Machine-learning estimates, not calculations

{"compound": "P21/c MoO2(10-1) on Pm-3m ScPd3(110)", "method": "surrogate r2SCAN+rVV10", "W_sep [J/m^2]": 1.9}
{"compound": "IrO₂(100)/TiC(100)", "method": "surrogate r2SCAN+rVV10", "W_sep [J/m^2]": 3}
{"compound": "ThTe(110)/tetragonal YSi₂(103)", "method": "surrogate r2SCAN+rVV10", "W_sep [J/m^2]": 1.5}
{"compound": "In(001)/YbIn(110)", "method": "surrogate r2SCAN+rVV10", "W_sep [J/m^2]": 1.4}
{"compound": "RbLuSe₂(112̄0)/LaAsTe(101)", "method": "surrogate r2SCAN+rVV10", "W_sep [J/m^2]": 0.6}
{"compound": "KLaS₂(0001)/Y₃TaO₇(110)", "method": "surrogate r2SCAN+rVV10", "W_sep [J/m^2]": 0.4}
{"compound": "ScRh₃(100)/RbNdS₂(101̄4)", "method": "surrogate r2SCAN+rVV10", "remark": "this method failed a lab check: work of separation", "W_sep [J/m^2]": 1.6}
{"compound": "Rb₂S(110)/ZnAl₂O₄(110)", "method": "surrogate r2SCAN+rVV10", "W_sep [J/m^2]": 1}